# Machine-learning estimates for materials that may not exist

When the (100) face of cubic Ti4AlS8 (F-43m, #216) is calculated with ML-r2SCAN+rVV10, the surface formation energy is 0.51 J m-2.

When the (110) surface of Zn2BeMoN4 (I-4) is calculated with ML-r²SCAN, the surface formation energy is 1.61 J m-2.

We ran ML-r2SCAN+rVV10 on the (0001) face of rhombohedral MgPb3Se4 (R-3m, #166) and found that its surface formation energy is 0.42 J m-2.

We ran ML-r2SCAN+U on the (010) surface of In2TiO5 (Pnma) and found that its surface formation energy is 1.18 J m-2.

When the (110) face of orthorhombic Ta2SrLiO6F (Imma, #74) is calculated with ML-r²SCAN, the surface formation energy is 1.00 J m-2.

When the (100) face of cubic RhCoGa2 (Fm-3m, #225) is calculated with ML-r²SCAN, the surface formation energy is 1.79 J m-2.

When the (11-20) face of rhombohedral SnAgLi3 (R3m, #160) is calculated with ML-r2SCAN+rVV10, the surface formation energy is 0.82 J m-2.

We ran ML-r²SCAN on the (101) face of monoclinic Al3RuSc6 (P21/m, #11) and found that its surface formation energy is 1.45 J m-2.

When the (130) face of tetragonal SO2Br2 (I4/m, #87) is calculated with ML-r2SCAN+D4, the surface formation energy is 0.12 J m-2.

When the (20-23) surface of LaSe2Al (P63/mmc) is calculated with ML-r²SCAN, the surface formation energy is 0.48 J m-2.

When the (113) surface of HfNSOF5 (P-1) is calculated with ML-r2SCAN+rVV10, the surface formation energy is 0.25 J m-2.

When the (010) surface of HgV2O6 (Pbcn) is calculated with ML-r2SCAN+rVV10, the surface formation energy is 0.61 J m-2.

We ran ML-r2SCAN+rVV10 on the (10-13) face of hexagonal Pd2PaNa (P63/mmc, #194) and found that its surface formation energy is 1.08 J m-2.

When the (11-20) surface of Lu3BiS6 (R3) is calculated with ML-r²SCAN, the surface formation energy is 0.68 J m-2.

When the (001) face of orthorhombic Pd3Th3Ca2C4 (Aem2, #39) is calculated with ML-r²SCAN, the surface formation energy is 0.84 J m-2.

When the (2-1-16) face of rhombohedral HfNa2TeO6 (R3, #146) is calculated with ML-r²SCAN, the surface formation energy is 1.15 J m-2.

We ran ML-r²SCAN on the (100) face of cubic Mg8Ni24N7 (Pm-3m, #221) and found that its surface formation energy is 1.66 J m-2.

We ran ML-r2SCAN+rVV10 on the (01-13) face of trigonal AuFr2 (P-3m1, #164) and found that its surface formation energy is 0.13 J m-2.

We ran ML-r²SCAN on the (210) face of cubic Zn3GaLi (P213, #198) and found that its surface formation energy is 0.80 J m-2.

We ran ML-r²SCAN on the (11-20) face of rhombohedral CuGeSbSe (R3m, #160) and found that its surface formation energy is 0.46 J m-2.

We ran ML-r²SCAN on the (11-20) face of rhombohedral GaFe8Ti2Mg (R3m, #160) and found that its surface formation energy is 2.20 J m-2.

When the (010) surface of Ba3SrBiTe4Au5 (Pnma) is calculated with ML-r2SCAN+rVV10, the surface formation energy is 0.60 J m-2.

When the (01-12) face of rhombohedral LaCa3O4 (R-3m, #166) is calculated with ML-r²SCAN, the surface formation energy is 0.82 J m-2.

We ran ML-r²SCAN on the (111) face of orthorhombic CoPrGe2 (Cmcm, #63) and found that its surface formation energy is 1.20 J m-2.